Estimates, from a fitted model

# ML-estimated band-gap energy [electronvolts]; ML-estimated high-frequency dielectric constant; ML-estimated Debye temperature Θ_D [K]; ML-estimated shear modulus [gigapascals]
LiTe2Cu3 is 0.9, 11.0, 211, 21
SrPb0.85Fe0.15O3 is 1.6, 5.8, 350, 52
Dy4AlSbS9 is 2.2, 6.8, 280, 32
CaCs0.95K0.05OF is 6.0, 2.79, 284, 26
Cu6Cl2O5 is 1.5, 5.4, 285, 25
HfZrO3.88S0.12 is 4.8, 4.74, 503, 90
Si0.75Sn0.25 is 0.9, 13.3, 411, 47
Li2HfSeO6 is 4.3, 3.63, 520, 76
PtO1.96S0.04 is 1.4, 9.8, 362, 76
Cs4Yb3PrHg3S11 is 2.5, 5.0, 183, 18
Na3TmSi2O7 is 5.9, 2.52, 484, 42
Si5Sn3 is 0.8, 14.1, 370, 44
BaZnSeO is 3.3, 4.93, 252, 31
CeBe3P3 is 0.44, 12.1, 491, 62
Ba2.95Sr0.05Tm2As4S16 is 2.5, 5.2, 230, 16
Be6Sb5 is 0.68, 16.0, 356, 47
Cu0.89Ge2.6As0.625P1.875 is 1.0, 15.5, 352, 42
SrTiF6 is 5.7, 2.33, 341, 26
TeI2 is 1.5, 9.0, 113, 7.6
Ag5Si0.1Ge0.9O4 is 1.6, 5.3, 197, 17
Cs2MoO1.65P4.35 is 1.1, 6.3, 195, 16
In2O6Sr3 (R-3c) is 3.3, 3.74, 346, 46
Bi1.9Sb0.1Te1.85Se1.15 is 0.26, 27.9, 167, 19
Zn2GeS4 is 3.1, 5.4, 317, 27